Machine-learning estimates, not calculations

orthorhombic SrHfO3(001) with a cubic LaSn3(110) overlayer / ML-estimated r2SCAN+rVV10 (remark: this method failed a lab check: work of separation) / interface separation energy 1 J/m²
rhombohedral NaYS2(10-11) with a monoclinic BiSe2(10-1) overlayer / ML-estimated r2SCAN+rVV10 / interface separation energy 0.94 J/m²
Pnma Co2Si(001) on F-43m BN(100) / ML-estimated r2SCAN+rVV10 (remark: this method failed a lab check: work of separation) / interface separation energy 3.99 J/m²
cubic Laves phase YRh2(110) with a face-centered cubic Au(100) overlayer / ML-estimated r2SCAN+rVV10 / interface separation energy 3.28 J/m²
rhombohedral Bi2Te2S(0001) with a trigonal MgI2(0001) overlayer / ML-estimated r2SCAN+rVV10 / interface separation energy 0.23 J/m²
cubic YbHg(110) with a face-centered cubic Al(111) overlayer / ML-estimated r2SCAN+rVV10 / interface separation energy 1.88 J/m²
Pm-3m ZrRh3(100) on P6/mmm LaCu2(10-11) / ML-estimated r2SCAN+rVV10 / interface separation energy 3.78 J/m²
P21 HfZrO4(10-2) [ferroelectric hafnia (210)] on Pmc21 ScAlN2(100) [wurtzite (11-20)] / ML-estimated r2SCAN+rVV10 / interface separation energy 1.97 J/m²
orthorhombic Pd2B(101) with a hexagonal MoN(11-20) overlayer / ML-estimated r2SCAN+rVV10 / interface separation energy 3.5 J/m²
trigonal IrGe4(0001) with a pyrochlore Bi2Ru2O7(111) overlayer / ML-estimated r2SCAN+rVV10 / interface separation energy 2.13 J/m²
F-43m CuBr(110) on R-3c GaF3(10-14) / ML-estimated r2SCAN+rVV10 / interface separation energy 0.46 J/m²
orthorhombic GdScO3(110) with a TaN(10-10) [P-62m] overlayer / ML-estimated r2SCAN+rVV10 (remark: this method failed a lab check: work of separation) / interface separation energy 2.79 J/m²
orthorhombic TlAgTe(001) with a D0a Cu3Al(001) overlayer / ML-estimated r2SCAN+rVV10 (remark: this method failed a lab check: work of separation) / interface separation energy 1.4 J/m²
tetragonal LaOF(101) with a cubic Ca(111) overlayer / ML-estimated r2SCAN+rVV10 (remark: this method failed a lab check: work of separation) / interface separation energy 1.12 J/m²
orthorhombic ZrSi(010) with a B2 HoHg(111) overlayer / ML-estimated r2SCAN+rVV10 / interface separation energy 2.34 J/m²
CoAl(110) on a tungsten carbide-type MoC(10−10) substrate / ML-estimated r2SCAN+rVV10 (remark: this method has passed no lab check, and failed one on pairs that react) / work of interfacial separation per unit area 4.42 J/m²